Estimates, from a fitted model

Columns: ML-estimated dielectric constant; ML-estimated modulus of rigidity [gigapascals]; ML-estimated fundamental gap [electron volts]
orthorhombic TaLiS3 (space group Pnma) = 36.6, 28.1, 1.2
Sr0.94SiMg0.06SnO5 = 13.4, 55, 5.1
La3Ca4SbO10 = 20.1, 47.3, 4.2
KLaTe2Se8 = 18.2, 12.8, 1.4
V2ZrMgO8 = 12.5, 48.2, 3.1
Zr0.07Ti0.93ZnO3 (space group P4mm) = 76, 73, 3.4
Pt2Sc5O12 = 15.5, 76, 2.8
SnK2Se2 = 9.5, 9.3, 1.9
DyOSSeY = 16.6, 42.1, 2.6
Sr2Si5Zn3FeO16 = 8.1, 44.2, 3.7
ZnSn3Nd2S10 = 16.2, 25.5, 2.0
Li2Cu0.8786Ni0.0764Fe0.03O2 = 10.4, 42.1, 2.0
La4Tb2Sn3Te12S3 = 25.4, 24.1, 0.40
Sr5Ta1.89Nb2.11O15 = 35.6, 66, 4.1
Ba2YbCe0.0108Dy0.0072NbO6.036 = 34.4, 72, 3.9
FeCsH3 = 8.9, 11.9, 1.9